Values estimated by a neural network for real and hypothetical materials (not simulated directly)

## Ta2O5 (tantala) [Cm], O-site Cl
ML-HSE06 results
remark: further charges may be stable
transition level above valence band (+1/0): 4.16 eV

## AlSb (aluminum antimonide) [F-43m], (110) face
ML-LDA results
ionization potential: 5.07 eV